# Estimates from a network trained on simulations for known or invented materials

Task: estimate the ML-r2SCAN meta-GGA result for zirconium oxide sulfide (P4/nmm).
Answer: estimated change in the smallest direct energy gap per unit volumetric strain 2.72 eV

Task: estimate the ML-r2SCAN meta-GGA result for Ag4Pd5O12 (C2/c).
Answer: estimated smallest direct gap including spin–orbit coupling (SOC) 0.51 eV

Task: estimate the ML-r2SCAN meta-GGA result for intermetallic Y6RhAg2Pt (P21/c).
Answer: DOS at EF 0.79 per eV per atom

Task: estimate the ML-r2SCAN+rVV10 result for a-Ti0.67Te0.21Al0.12Ox (remark: a learned potential made the glass).
Answer: average coordination number of the cations 5.11

Q: What does ML-r2SCAN + spin-orbit coupling give for C12H14Cl4Ta2O2Np (P-1)?
A: The spin splitting of the valence band is 0.00 meV.

Task: estimate the ML-r2SCAN meta-GGA result for Y5NiRu4 (P4/mmm).
Answer: vl 4.76 km s⁻¹

Task: estimate the ML-r2SCAN meta-GGA result for the strontium scandium zirconium arsenide SrScZr2As4 (P2/m).
Answer: Im ε_inter at ħω = 1.5 eV 11.0

Q: What does ML-DD-r2SCANH with spin-orbit coupling give for Mg6ZrP4I4N4 (P-1)?
A: The excess of the smallest direct bandgap over the fundamental bandgap at the DD-r2SCANH level is 0.081 eV.